Machine-learning estimates, not calculations

## hexagonal La2O3 [P-3m1], Na on La's site next to interstitial N
ML-predicted HSE06 results
remark: shallow levels aren't counted
transition level above valence band (+3/+1): 1.18 eV

## hafnium dioxide [Pca2_1, #29], diffusion of interstitial chromium, polar orthorhombic, q=+6
surrogate r²SCAN results
migration barrier: 2.34 eV

## 2H-molybdenum(IV) sulfide, zinc replacing molybdenum complexed with niobium replacing molybdenum
ML-predicted HSE06 results
binding energy (positive if they attract) (Nb_Mo(-1) + Zn_Mo(-1) → Nb_Mo–Zn_Mo(-2)): -0.3 eV

## corundum (aluminium oxide), nitrogen at an interstitial site complexed with silver replacing aluminum
estimated HSE06 results
binding energy (positive if they attract) (Ag_Al(0) + N_i(+2) → Ag_Al–N_i(+2)): 1.35 eV

## ZB indium(III) phosphide, tin replacing indium complexed with arsenic replacing indium
ML-HSE06 results
binding energy (positive if they attract) (Fermi level at mid-gap): -0.1 eV

## zinc blende ZnSe, silicon replacing zinc complexed with niobium replacing zinc
estimated HSE06 results
binding energy (positive if they attract) (Nb_Zn(0) + Si_Zn(0) → Nb_Zn–Si_Zn(0)): 0.42 eV

## ordered Hf0.5Zr0.5O2 [Pc, #7], diffusion of interstitial cadmium, ordered ferroelectric, q=+2
estimated r²SCAN results
migration barrier: 1.63 eV

## wurtzite aluminium nitride [P6_3mc, #186], nitrogen vacancy defect complexed with iron replacing aluminum
ML-HSE06 results
binding energy (positive if they attract) (Fe_Al(0) + v_N(+3) → Fe_Al–v_N(+3)): 0.33 eV

## ZB gallium(III) arsenide, sodium replacing gallium complexed with nitrogen replacing arsenic
estimated HSE06 results
binding energy (positive if they attract) (N_As(0) + Na_Ga(-1) → N_As–Na_Ga(-1)): 0.98 eV

## rutile titania [P4_2/mnm, #136], titanium vacancy defect complexed with zirconium replacing titanium
estimated HSE06 results
remark: shallow levels aren't counted
transition level below conduction band (0/-4): 2.3 eV

## gallium(III) nitride [P6_3mc, #186], diffusion of interstitial copper, wurtzite, q=+2
surrogate r²SCAN results
migration barrier: 0.78 eV

## ceria (cerium(IV) oxide) [Fm-3m, #225], lithium at an interstitial site complexed with boron replacing cerium
ML-estimated HSE06 results
remark: shallow levels aren't counted
transition level above valence band (+3/+2): 0.42 eV

## gallium(III) phosphide [F-43m, #216], diffusion of interstitial ruthenium, zinc-blende, q=+3
surrogate HSE06 results
migration barrier: 1.63 eV

## B4 zinc(II) oxide, iodine replacing oxygen complexed with copper replacing zinc
ML-estimated HSE06 results
binding energy (positive if they attract) (between neutral defects): 0.96 eV

## zinc blende boron nitride, scandium replacing boron complexed with magnesium replacing boron
ML-predicted HSE06 results
binding energy (positive if they attract) (Mg_B(0) + Sc_B(0) → Mg_B–Sc_B(0)): 0.42 eV

## c-elemental silicon, copper at an interstitial site complexed with beryllium at an interstitial site
estimated HSE06 results
remark: shallow levels aren't counted
transition level below conduction band (+1/0): 0.15 eV

## monoclinic ZrO2 [P21/c], Ga on Zr's site next to Zn on Zr's site
estimated HSE06 results
remark: shallow levels aren't counted
transition level above valence band (-1/-3): 1.71 eV

## B1 magnesia, potassium at an interstitial site complexed with aluminum replacing magnesium
estimated HSE06 results
remark: shallow levels aren't counted
transition level above valence band (+2/0): 6.35 eV

## stannic oxide [P4_2/mnm, #136], diffusion of interstitial iron, rutile, q=+2
ML-r²SCAN results
migration barrier: 0.42 eV

## hafnium orthosilicate [I4_1/amd, #141], sulfur replacing oxygen complexed with beryllium replacing hafnium
surrogate HSE06 results
remark: shallow levels aren't counted
transition level above valence band (0/-2): 2.81 eV

## indium gallium zinc oxide [P2/m, #10], silicon replacing zinc complexed with phosphorus replacing zinc, ordered alloy
ML-HSE06 results
binding energy (positive if they attract) (between neutral defects): -0.31 eV

## zinc blende Si0.5Ge0.5, sodium at an interstitial site complexed with indium replacing silicon, ordered alloy
ML-predicted HSE06 results
binding energy (positive if they attract) (In_Si(-1) + Na_i(+1) → In_Si–Na_i(0)): 0.46 eV

## low quartz (silicon dioxide), fluorine at an interstitial site complexed with a silicon vacancy defect
estimated HSE06 results
remark: shallow levels aren't counted
transition level above valence band (0/-1): 2.59 eV

## lanthanum aluminum oxide [R-3c, #167], diffusion of interstitial manganese, rhombohedral, q=+2
ML-r²SCAN results
migration barrier: 1.67 eV